Machine-learning estimates for materials that may not exist (not first-principles results):

formula, symmetry, system, method, result
TiZr₃O₈, No. 215, "neutral oxygen monovacancy (V_O), in the oxygen-rich limit", ML-r2SCAN, E_form 5.82 eV
AsSbSeS glass (atomic ratio As:Sb:Se:S = 29:3:58:10), -, -, an ML model of a learned potential, mass per unit volume 4.12 g/cm³